According to ML-r²SCAN with hybrid band edges, Be₀.₉Hf₀.₁O₁.₁ on a 4H-SiC substrate (remark: a learned potential made the glass; this method failed a lab check) has a conduction band offset (CBO, Be₀.₉Hf₀.₁O₁.₁ minus 4H-SiC) of 1.82 eV.

According to ML-r²SCAN with hybrid band edges, Ca₀.₅P₀.₅O₁.₅N₀.₁₇ on a 4H-SiC substrate (remark: a learned potential made the glass; this method failed a lab check) has a conduction band offset (CBO, Ca₀.₅P₀.₅O₁.₅N₀.₁₇ minus 4H-SiC) of 2.39 eV.

At the ML-r²SCAN with hybrid band edges level, Al₂Si₂O₇ on a 3C-SiC substrate (remark: a learned potential made the glass; this method failed a lab check) shows a conduction band offset (CBO, Al₂Si₂O₇ minus 3C-SiC) of 3.09 eV.

At the ML-r²SCAN with hybrid band edges level, La₀.₆Ge₀.₄O₁.₀₃N₀.₄₄ on a GaN substrate (remark: a learned potential made the glass; this method failed a lab check) shows a conduction band offset (CBO, La₀.₆Ge₀.₄O₁.₀₃N₀.₄₄ minus GaN) of 1.19 eV.

At the ML-r²SCAN with hybrid band edges level, Ta₀.₈Zr₀.₂O₂.₄ on a 1L WSe₂ substrate (remark: a learned potential made the glass; this method failed a lab check) shows a conduction band offset (CBO, Ta₀.₈Zr₀.₂O₂.₄ minus WSe₂) of 0.36 eV.

According to ML-r²SCAN with hybrid band edges, Zr₀.₈Y₀.₂O₁.₉ on a Si₃Ge substrate (remark: a learned potential made the glass; this method failed a lab check) has a conduction band offset (CBO, Zr₀.₈Y₀.₂O₁.₉ minus Si₃Ge) of 1.49 eV.

According to ML-r²SCAN with hybrid band edges, Y₂O₃ on a Ge substrate (remark: a learned potential made the glass; this method failed a lab check) has a conduction band offset (CBO, Y₂O₃ minus Ge) of 2.40 eV.

According to ML-r²SCAN with hybrid band edges, amorphous Nd0.8Ti0.2O1.6 on InGaP2 (remark: a learned potential made the glass; this method failed a lab check; 4f levels left out) has a conduction band offset (CBO, Nd₀.₈Ti₀.₂O₁.₆ minus InGaP₂) of 1.78 eV.

At the ML-r²SCAN with hybrid band edges level, amorphous GdScO3 on GaN (remark: a learned potential made the glass; this method failed a lab check) shows a conduction band offset (CBO, GdScO₃ minus GaN) of 1.58 eV.

According to ML-r²SCAN with hybrid band edges, amorphous Mg0.6Hf0.4O1.4 on GaN (remark: a learned potential made the glass; this method failed a lab check) has a conduction band offset (CBO, Mg₀.₆Hf₀.₄O₁.₄ minus GaN) of 1.58 eV.

According to ML-r²SCAN with hybrid band edges, HoTaO₄ on a 4H-SiC substrate (remark: a learned potential made the glass; this method failed a lab check; 4f levels left out) has a conduction band offset (CBO, HoTaO₄ minus 4H-SiC) of 0.30 eV.

At the ML-r²SCAN with hybrid band edges level, Ho₀.₆Nb₀.₄O₁.₉ on a GaN substrate (remark: a learned potential made the glass; this method failed a lab check; 4f levels left out) shows a conduction band offset (CBO, Ho₀.₆Nb₀.₄O₁.₉ minus GaN) of 1.16 eV.

According to ML-r²SCAN with hybrid band edges, Ta₀.₉Hf₀.₁O₂.₄₅ on a 4H-SiC substrate (remark: a learned potential made the glass; this method failed a lab check) has a conduction band offset (CBO, Ta₀.₉Hf₀.₁O₂.₄₅ minus 4H-SiC) of 0.37 eV.

At the ML-r²SCAN with hybrid band edges level, amorphous Nd0.6Si0.4O1.7 on Si3Ge (remark: a learned potential made the glass; this method failed a lab check; 4f levels left out) shows a conduction band offset (CBO, Nd₀.₆Si₀.₄O₁.₇ minus Si₃Ge) of 2.52 eV.

According to ML-r²SCAN with hybrid band edges, ZrO₂ on an InAs substrate (remark: a learned potential made the glass; this method failed a lab check) has a conduction band offset (CBO, ZrO₂ minus InAs) of 2.84 eV.

According to ML-r²SCAN with hybrid band edges, Si₀.₆Al₀.₄O₁.₁N₀.₄₇ on a 1L WSe₂ substrate (remark: a learned potential made the glass; this method failed a lab check) has a conduction band offset (CBO, Si₀.₆Al₀.₄O₁.₁N₀.₄₇ minus WSe₂) of 1.61 eV.